Machine-learning estimates (not calculations).

At the ML-r2SCAN shifted to the HSE06 gap level, RhSc₃Li₃O₈ (space group R-3m, No. 166) shows a predicted onset above band gap of 0.131 eV.

At the ML-r2SCAN+U shifted to the HSE06 gap level, Ti₈SrO₁₃ (space group P1, No. 1) shows a predicted onset above band gap of 0.122 eV.

At the ML-r2SCAN+rVV10 shifted to the HSE06 gap level, Ba₄SbPBr₂ (space group P2/m, No. 10) shows a predicted onset above band gap of 0.081 eV.

At the ML-r2SCAN+rVV10 shifted to the HSE06 gap level, NiLa₂BaSe₅ (space group I4/mcm, No. 140) shows a predicted onset above band gap of 0.268 eV.

At the ML-r2SCAN+rVV10 shifted to the HSE06 gap level, IrGaCl₆ (space group C2/m, No. 12) shows a predicted onset above band gap of 0.201 eV.

At the ML-r2SCAN+rVV10 shifted to the HSE06 gap level, Ca2TiSe4 (space group Fd-3m) shows a predicted onset above band gap of 0.144 eV.

According to ML-r2SCAN+rVV10 shifted to the HSE06 gap, LiGeP (space group P6₃mc, No. 186) has a predicted onset above band gap of 1.211 eV.

At the ML-r2SCAN shifted to the HSE06 gap level, Tl₃BS₃ (space group P2₁/m, No. 11) shows a predicted onset above band gap of 0.450 eV.

According to ML-r2SCAN+rVV10 shifted to the HSE06 gap, AuPb₅Tl₂CaBr₁₆ (space group C2/m, No. 12) has a predicted onset above band gap of 0.146 eV.

According to ML-r2SCAN+rVV10 shifted to the HSE06 gap, Cr₄Th₂Rb₃CsSe₁₂ (space group Pm, No. 6) has a predicted onset above band gap of 0.288 eV.

According to ML-r2SCAN+U shifted to the HSE06 gap, MnFeGaO₄ (space group P4₁22, No. 91) has a predicted onset above band gap of 0.184 eV.

According to ML-r2SCAN shifted to the HSE06 gap, NbNdNaKO₅ (space group C2, No. 5) (remark: 4f levels left out) has a predicted onset above band gap of 0.474 eV.

According to ML-r2SCAN shifted to the HSE06 gap, Al₂CaSrNa₂H₁₂ (space group I-4, No. 82) has a predicted onset above band gap of 0.464 eV.

At the ML-r2SCAN shifted to the HSE06 gap level, Au₈Na₃KCs₃Fr (space group R-3m, No. 166) shows a predicted onset above band gap of 1.011 eV.

According to ML-r2SCAN shifted to the HSE06 gap, Na₂O₅P (space group P-1, No. 2) has a predicted onset above band gap of 0.042 eV.

At the ML-r2SCAN shifted to the HSE06 gap level, KNdMn3O8 (space group P-1) (remark: 4f levels left out) shows a predicted onset above band gap of 0.148 eV.

According to ML-r2SCAN+U shifted to the HSE06 gap, V₁₃BaO₁₈ (space group P-1, No. 2) has a predicted onset above band gap of 0.032 eV.

According to ML-r2SCAN+rVV10 shifted to the HSE06 gap, AlRb₂OHF₅ (space group P2, No. 3) has a predicted onset above band gap of 0.462 eV.

According to ML-r2SCAN shifted to the HSE06 gap, Ba4AgTa3O12 (space group Im-3m) has a predicted onset above band gap of 0.298 eV.

According to ML-r2SCAN+U shifted to the HSE06 gap, HfNi₂GeO₆ (space group R3, No. 146) has a predicted onset above band gap of 0.077 eV.

At the ML-r2SCAN shifted to the HSE06 gap with spin–orbit coupling level, AlCuKF₆ (space group Pnma, No. 62) shows a predicted onset above band gap of 0.040 eV.

At the ML-r2SCAN shifted to the HSE06 gap level, SrScO₄Rh (space group C2/m, No. 12) shows a predicted onset above band gap of 0.283 eV.

At the ML-r2SCAN+rVV10 shifted to the HSE06 gap level, MgYRbS₃ (space group Cmcm, No. 63) shows a predicted onset above band gap of 0.220 eV.

According to ML-r2SCAN shifted to the HSE06 gap, La2As4O9 (space group P-1) has a predicted onset above band gap of 0.103 eV.